Estimated by a model fitted to DFT

interface between iron(110) and sodium tantalate (120) by surrogate r2SCAN+rVV10 (remark: this method failed a lab check: a work of adhesion's change between two substrates) => work of separation 1.07 J/m²
tetragonal BaNb4O6(001) with an orthorhombic vanadium monoboride (111) overlayer by surrogate r2SCAN+rVV10 => work of separation 1.99 J/m²